Crystal, Symmetry, Method, Electrical resistivity at 300 K [micro-ohm cm]
Zr₂B₃, Cmcm, ML-PBEsol, 14
Ba₂CuAu, P6₃/mmc, ML-r²SCAN, 33
Fe₂₈Ni₉Ir₃, P321, ML-r²SCAN, 18
Mg2ZnBP, P3m1, ML-r²SCAN, 22
Er₃Nb₂Ni₂P₁₀Ir₆, P-6m2, ML-r²SCAN, 81
Zn₇Pt₁₄Pb₁₅, Cmmm, ML-r²SCAN, 42
Y₅Sn₂Ge₂, Cmce, ML-r²SCAN, 96
TiVPd₄Pt₁₈, P-3m1, ML-PBEsol+SOC, 33
IrPd₃, P6₃/mmc, ML-r²SCAN, 26
Ni3AlTe2, P63/mmc, ML-r²SCAN, 23
TiAlGe, P6₃/mmc, ML-r²SCAN, 26
Sc₃CrS₂, Immm, ML-r²SCAN, 62